Machine-learning estimates, not calculations

compound & system & theory & migration barrier [eV] \\
\hline
SiC & interstitial Fe atoms with charge +1, 3C & ML-estimated r2SCAN & 2.51 \\